Approximate values from a learned model for materials that may not exist:

With ML-r²SCAN+rVV10, we obtain for amorphous Ta₂₀.₉Sc₇.₃La₃.₅O₆₈.₄ (remark: a learned potential made the glass) a Young modulus of 99 GPa.

With ML-r²SCAN+rVV10, we obtain for amorphous Si₂₄.₆Al₇.₇Y₂.₈O₆₄.₉ (remark: a learned potential made the glass) a mass density (ρ) of 2.59 g/cm³.

Calculations on Ba₆SiHg₄Sb₆As₂ in Imm2 (at 300 kelvin) with ML-r²SCAN+rVV10 yield a phonon thermal conductivity of the isotopically pure crystal of 0.68 W m⁻¹ K⁻¹.

Calculations on H vacancy in CsZn(CO3)(OH) in Pmn21 with ML-r²SCAN with HSE06 band edges (remark: further charges may be stable) yield an E(1+/0) - E_VBM of 0.86 eV.

Calculations on monolayer PtS2 on Nb(110) with ML-r²SCAN+rVV10 yield an unrelaxed work of separation W_sep of 5.05 J m-2.

Calculations on a neutral sulfur-site vacancy (V_S) in RbCr(SO₄)₂ in P-3 (S-rich limit) with ML-r²SCAN+U yield a ΔEf of 8.65 eV.

With ML-r²SCAN with HSE06 band edges, we obtain for substitutional nitrogen on the oxygen site (N_O) in CaY₂Ag₂O₅ in P3m1 (remark: further charges may be stable) an E(0/1−) - E_VBM of 1.42 eV.

Calculations on Mn₃AgTe₂O₁₂ in R3 with ML-r²SCAN+U (remark: without LO-TO splitting) yield a highest-frequency Γ mode without LO–TO splitting of 742 cm-1.

Calculations on amorphous Sn₁₇.₂Si₁₄.₂B₂.₄O₆₆.₃ with ML-r²SCAN+rVV10 (remark: a learned potential made the glass) yield a mass density (ρ) of 4.32 g/cm³.

Calculations on amorphous InGeSe (atomic ratio In:Ge:Se = 5:38:57) with ML-r²SCAN+rVV10 (remark: a learned potential made the glass) yield a formation energy E_f of -0.22 eV per atom.

Calculations on the Ru(10-10)/1L WSi₂N₄ junction with ML-r²SCAN+rVV10 with HSE06 band edges (remark: this method failed a lab check) yield an n-type Schottky barrier of 0.64 eV.

Calculations on strontium orthotitanate (Sr₂TiO₄) in I4/mmm with ML-r2SCAN yield a direction-averaged coefficient of linear thermal expansion (CLTE) at 300 K of 11.3 ×10⁻⁶ K⁻¹.

Calculations on a Si₀.₆La₀.₄O₁.₈ gate dielectric on SiGe with ML-r²SCAN with hybrid band edges (remark: a learned potential made the glass; this method failed a lab check) yield a conduction band discontinuity (Si₀.₆La₀.₄O₁.₈ minus SiGe) of 3.01 eV.

With ML-r²SCAN+rVV10 with HSE06 band edges, we obtain for the Td-MoTe₂/1L GeS junction (remark: this method failed a lab check) an n-type Schottky barrier of 1.64 eV.

Calculations on NbCu₃Te₃As₂Se₄ in P-1 with ML-GW (G0W0@r²SCAN) yield a predicted bandgap energy of 0.73 eV.

Calculations on rubidium niobate (RbNbO₃) in P4mm with ML-r2SCAN (remark: without LO-TO splitting) yield a highest-frequency Γ mode without LO–TO splitting of 719 cm-1.

With ML-r²SCAN+rVV10, we obtain for Na2Zn11S12 in P-3m1 an electron band mass of 0.254 m0.

Calculations on Ba₂GeTe₄ in I-42m with ML-HSE06 yield an ε∞ of 7.01.

With ML-r2SCAN, we obtain for the (131) surface of Ca3TeSe2 in C2/c an ionization energy of 4.84 eV.

Calculations on NiRhAgIn in F-43m with ML-r2SCAN yield a plasma frequency of 4.75 eV.

Calculations on the Bi₂SO₅ (1-10) surface in P-1 (from the bulk band edges) with ML-HSE06 yield an ionization energy of 6.18 eV.

With ML-r2SCAN, we obtain for HgAl2Se2 in P-3m1 an εs of 9.4.

With ML-r2SCAN, we obtain for BaAg₅Hg₂SbP₁₆ in P2₁/c a r2SCAN electronic dielectric constant of 12.4.

Calculations on Be₂B₂S₅ in C2 (temperature: 300) with ML-r2SCAN yield an isotope-pure κph at T = 300 K, averaged over directions (BTE, r2SCAN) of 43 W m⁻¹ K⁻¹.